Crystal; Space group; Case; Functional; Result
tetragonal Mg₂TlInS₄; I4̄, #82; -; ML-r2SCAN + spin-orbit coupling; spin splitting of the valence band 0.77 meV
orthorhombic NaNpSe₄; Cmmm, #65; -; ML-DFT-r2SCAN; magnetization M 0.000 μB per atom
tetragonal Ti₁₀AlGa₂Co₅; I4mm, #107; -; ML-DFT-r2SCAN; interband part of Im ε(ω) at a photon energy of 2 eV 23.9
CaCr4Se8; P4mm; -; ML-DFT-r2SCAN; T_ord (mean field) 436 K
tetragonal Zn₈As₂Se₄IBr; I4̄2m, #121; absolute temperature 300 K; ML-DFT-r2SCAN; phonon thermal conductivity parallel to c 2.07 W/(m·K)
tetragonal Rb₂SrPa₂S₇; I4/mmm, #139; -; ML-r2SCAN + spin-orbit coupling; magnitude of the conduction-band spin splitting 0.0 meV
monoclinic Yb₂GeO₅; P2₁/c, #14; -; ML-DFT-r2SCAN; elastic tensor component C66 57.7 GPa
orthorhombic La₂RhSi₃; Fmmm, #69; -; ML-DFT-r2SCAN; imaginary part of the dielectric function at 633 nm 17.9